# A fitted model's guesses (not first-principles results)

[ML-r2SCAN] Cd2BiVO6 (Cmc2_1): maximum longitudinal piezoelectric coefficient d33* = 4 pC/N